| Crystal | Symmetry | Case | Method | Remark | Result |
|---|---|---|---|---|---|
| Pa-3 PtP2(110) contacted by Cmcm ZrSi2(010) | - | - | ML-r²SCAN+rVV10 with HSE06 band edges | this method failed a lab check | φ_Bn 1.08 eV |
| AuCaSb | Pnma | - | ML-r2SCAN | - | Drude plasma energy ħΩ_p 1.00 eV |
| Y2Ac2PoSeN4 | Amm2 | - | ML-r2SCAN | - | effective mass (holes) 0.55 m₀ |
| amorphous germanium-selenium-sulfur (30 at.% Ge, 62 at.% Se and 8 at.% S) | - | - | ML-r²SCAN with HSE06's shift | a learned potential made the glass; this method failed a lab check | predicted E_g (Tauc) 1.71 eV |
| Fd-3m ZnRh2O4(110)/F-43m CdS(110) interface | - | - | ML-r²SCAN+rVV10 with HSE06 band edges | - | valence band step from the substrate to the film 0.42 eV |
| Sc3BiO6 | P21/c | - | ML-HSE06 | - | electronic part of the relative permittivity (ε_el) 4.81 |
| V2Se | C2/m | V and Se on each other's sites, charge: 0 | ML-r2SCAN | - | energy required to interchange two atoms on nearby lattice sites 3.99 eV |
| amorphous Sb54Ge6Te40 | - | - | ML-r²SCAN+rVV10 | a learned potential made the glass | elastic modulus (E) 24.9 GPa |
| NiAgS4 | C2/m | - | ML-r2SCAN | - | shear modulus μ 25.0 GPa |
| CaCu2O3 | Pmmn | Ca on Cu's site | ML-DD-RSH-CAM | further charges may be stable | (+/0) defect level above the top of the valence band 2.90 eV |
| Ru2WTa | P4/mmm | (113) facet | ML-PBEsol | - | vacuum work function 4.40 eV |
| W(110) coating on diamond-structured C(001) | - | - | ML-r²SCAN+rVV10 with HSE06 band edges | - | φ_Bn 4.23 eV |
| Ba-doped Al at 750 K | - | - | ML-r2SCAN | - | grain boundary segregation free energy -2.21 eV |
| Y2Te3 | Cc | Te-on-Y antisite | ML-r²SCAN+rVV10 with HSE06 band edges | further charges may be stable | (0/-) defect level above the top of the valence band 0.60 eV |
| PbS | Fm-3m | interstitial Ru atom | an ML model of the study of a defect (r²SCAN+rVV10, against HSE06's band edges) | further charges may be stable | defect formation enthalpy at mid-gap E_F under the growth conditions most favourable to the defect 2.36 eV |
| AlLa3Te6 | P21212 | - | ML-r²SCAN+rVV10 | - | predicted energy gap 0.76 eV |